At the ML-r²SCAN+rVV10 shifted to the HSE06 gap level, tetragonal Cs4 La1 Te16 Y3 (I4_1/amd) shows a birefringence Δn at 589 nm of 1.38.
According to ML-r2SCAN, BaHfIn (P63/mmc) has an Im ε_inter at ħω = 2 eV of 14.8.